Neural-network predictions for known or invented materials:

formula  theory  remark  electron Schottky barrier [eV]
P63/mmc C(0001) on P-3m1 CaZn2As2(0001)  ML-r²SCAN+rVV10 with HSE06 band edges  this method failed a lab check  1.13
Fd-3m LuIr2(111) on P63/mmc Na3P(0001)  ML-r²SCAN+rVV10 with HSE06 band edges  this method failed a lab check  -0.23
Pm-3m HoTl(100) on Fm-3m CdF2(110)  ML-r²SCAN+rVV10 with HSE06 band edges  this method failed a lab check; 4f levels left out  -0.06
Pm-3m PrCd (100) contact on R3m GeTe (11-20)  ML-r²SCAN+rVV10 with HSE06 band edges  this method failed a lab check; 4f levels left out  0.45
Pm-3n Mo3Ge (110) contact on P4/nmm SnO (001)  ML-r²SCAN+rVV10 with HSE06 band edges  this method failed a lab check  -0.04
Pnma Ni2Si (001) contact on C2/m Y2Si2O7 (010), coincidence cell 3  ML-r²SCAN+rVV10 with HSE06 band edges  this method failed a lab check  2.68
P6/mmm MgB2 (10-11) contact on C2/m Zn2V2O7 (110)  ML-r²SCAN+rVV10 with HSE06 band edges  this method failed a lab check  0.29
P6/mmm VB2 (10-11) contact on I-4 Cu2ZnSnSe4 (100)  ML-r²SCAN+rVV10 with HSE06 band edges  this method failed a lab check  0.12